Properties predicted by machine learning for possibly hypothetical materials:

ML-r2SCAN with HSE06's shift run on amorphous La0.88Hf0.12O0.75N0.54 (remark: a learned potential made the glass; this method failed a lab check) finished: estimated Tauc optical gap = 2.8 eV
ML-r2SCAN with HSE06's shift run on amorphous P26Te21Se33S20 (at.%) (remark: a learned potential made the glass; this method failed a lab check) finished: estimated Tauc optical gap = 1.2 eV